# Output of a DFT surrogate for possibly hypothetical materials

tetragonal RhPd3Ag8Cr3Zr6 [P4/mmm, tetragonal] by ML-r²SCAN → bulk over shear modulus 2.61
tetragonal GaZnNi2 [I4/mmm, tetragonal] by ML-r²SCAN → bulk over shear modulus 3.39
Y10PtIn3 [P63/mmc] by ML-r²SCAN → bulk over shear modulus 1.96
orthorhombic Ga2MgC2 [Ima2, orthorhombic] by ML-r²SCAN → bulk over shear modulus 1.44